These calculated values have been blurred a little, so none is exact

Crystal	Space group	Case	Theory	Remark	Result
HfO2	Pca21	single Zr atom replacing Hf and Sr at a site normally held by Hf on neighbouring sites	approximate HSE06	the host may rearrange around Sr_Hf–Zr_Hf(+2); the host may rearrange around Sr_Hf(+2)	defect-pair binding energy for Sr_Hf(+2) + Zr_Hf(0) → Sr_Hf–Zr_Hf(+2) -0.35 eV
α-Al2O3	-	Cr_i in charge state +3, unpaired electrons: 3	approximate HSE06	1 of the search's elastic bands or relaxations gave no result, which could hide a lower path	migration barrier (along [0 0 1]) 3.27 eV